formula	space group	method	remark	result
LaOI	P4/nmm, no. 129	ML-DFT-r2SCAN	-	bulk modulus K 24.4 GPa
ML α-In2Se3 (octahedral In down) in contact with ZrSiS	-	ML-r2SCAN+rVV10 with HSE06 band edges	this method failed a lab check	n-SBH -0.18 eV